{"formula": "germanium monoselenide (GeSe)", "sg": "R3m, No. 160", "xc": "ML-r2SCAN+rVV10", "highest Γ-point LO phonon wavenumber [cm-1]": 219}
{"formula": "BaSn2S3", "sg": "Immm", "xc": "ML-r2SCAN+rVV10", "highest Γ-point LO phonon wavenumber [cm-1]": 288}
{"formula": "LiPbF3", "sg": "R3c", "xc": "ML-DFT-r2SCAN", "highest Γ-point LO phonon wavenumber [cm-1]": 524}
{"formula": "Dy₂TeSe₂", "sg": "Immm, No. 71", "xc": "ML-r2SCAN+rVV10", "highest Γ-point LO phonon wavenumber [cm-1]": 223}
{"formula": "Ca₃Ti₅O₁₂", "sg": "P2/c, No. 13", "xc": "ML-r2SCAN+U", "highest Γ-point LO phonon wavenumber [cm-1]": 823}
{"formula": "K2ZnSiO4", "sg": "P21/c", "xc": "ML-DFT-r2SCAN", "highest Γ-point LO phonon wavenumber [cm-1]": 1021}
{"formula": "zinc hexafluorostannate (ZnSnF₆)", "sg": "R3̄, No. 148", "xc": "ML-r2SCAN+U", "highest Γ-point LO phonon wavenumber [cm-1]": 636}
{"formula": "Na8GeP4", "sg": "Fd-3m", "xc": "ML-DFT-r2SCAN", "highest Γ-point LO phonon wavenumber [cm-1]": 326}
{"formula": "BaZnAsF", "sg": "P4/nmm, No. 129", "xc": "ML-DFT-r2SCAN", "highest Γ-point LO phonon wavenumber [cm-1]": 323}
{"formula": "ZnGa₂SnN₄", "sg": "Pna2₁, No. 33", "xc": "ML-DFT-r2SCAN", "highest Γ-point LO phonon wavenumber [cm-1]": 720}
{"formula": "AgGaTeGe", "sg": "Cc", "xc": "ML-DFT-r2SCAN", "highest Γ-point LO phonon wavenumber [cm-1]": 242}
{"formula": "BeGa2GeN4", "sg": "I-42m", "xc": "ML-DFT-r2SCAN", "highest Γ-point LO phonon wavenumber [cm-1]": 871}
{"formula": "Na₆U₃Al₂H₂O₁₆", "sg": "I4/mmm, No. 139", "xc": "ML-DFT-r2SCAN", "highest Γ-point LO phonon wavenumber [cm-1]": 3182}
{"formula": "Sn₂Ge₄OF₁₀", "sg": "Pnnm, No. 58", "xc": "ML-r2SCAN+rVV10", "highest Γ-point LO phonon wavenumber [cm-1]": 705}
{"formula": "RaGeSe₂", "sg": "Pmc2₁, No. 26", "xc": "ML-r2SCAN+rVV10", "highest Γ-point LO phonon wavenumber [cm-1]": 265}
{"formula": "ordered Sr₂BeZn₃Te₄.₅Se₁.₅", "sg": "Cmc2₁, No. 36", "xc": "ML-r2SCAN+rVV10", "highest Γ-point LO phonon wavenumber [cm-1]": 489}
{"formula": "ordered Ba₀.₅Sr₀.₅Hf₀.₅Ti₀.₅WO₆", "sg": "P2₁2₁2₁, No. 19", "xc": "ML-r2SCAN+U", "highest Γ-point LO phonon wavenumber [cm-1]": 939}
{"formula": "Sc2CuBi3Sb2O13", "sg": "Cm", "xc": "ML-DFT-r2SCAN", "highest Γ-point LO phonon wavenumber [cm-1]": 754}
{"formula": "BiPO3", "sg": "C2", "xc": "ML-r2SCAN+rVV10", "highest Γ-point LO phonon wavenumber [cm-1]": 1082}
{"formula": "Ca3Ho2Te6", "sg": "R-3m", "xc": "ML-r2SCAN+rVV10", "highest Γ-point LO phonon wavenumber [cm-1]": 226}
{"formula": "Ba2SnTe2S2", "sg": "P21/m", "xc": "ML-r2SCAN+rVV10", "highest Γ-point LO phonon wavenumber [cm-1]": 368}
{"formula": "Ba₂Ca₆MgS₉", "sg": "P2₁/m, No. 11", "xc": "ML-r2SCAN+rVV10", "highest Γ-point LO phonon wavenumber [cm-1]": 353}
{"formula": "CaCu2ZnF8", "sg": "P-1", "xc": "ML-DFT-r2SCAN", "highest Γ-point LO phonon wavenumber [cm-1]": 579}
{"formula": "Li₂CdSiSe₂S₂", "sg": "C2, No. 5", "xc": "ML-DFT-r2SCAN", "highest Γ-point LO phonon wavenumber [cm-1]": 542}
{"formula": "Ba3Ra9Ta8Mn4O36", "sg": "P-1", "xc": "ML-r2SCAN+U", "highest Γ-point LO phonon wavenumber [cm-1]": 806}
{"formula": "Sm2CuO4", "sg": "I4/mmm", "xc": "ML-DFT-r2SCAN", "highest Γ-point LO phonon wavenumber [cm-1]": 618}
{"formula": "BaY2Se4", "sg": "I-4m2", "xc": "ML-r2SCAN+rVV10", "highest Γ-point LO phonon wavenumber [cm-1]": 235}
{"formula": "MnFeZr₂O₆", "sg": "C2/c, No. 15", "xc": "ML-r2SCAN+U", "highest Γ-point LO phonon wavenumber [cm-1]": 715}
{"formula": "CsK₁₀TlCl₁₂", "sg": "C2/c, No. 15", "xc": "ML-r2SCAN+rVV10", "highest Γ-point LO phonon wavenumber [cm-1]": 207}
{"formula": "C₂F₂N₈O₃Pb", "sg": "C2/c, No. 15", "xc": "ML-r2SCAN+rVV10", "highest Γ-point LO phonon wavenumber [cm-1]": 1938}
{"formula": "CsHgTe", "sg": "C2/m, No. 12", "xc": "ML-DFT-r2SCAN", "highest Γ-point LO phonon wavenumber [cm-1]": 162}
{"formula": "Na₂In₂SnS₆", "sg": "C2/m, No. 12", "xc": "ML-DFT-r2SCAN", "highest Γ-point LO phonon wavenumber [cm-1]": 331}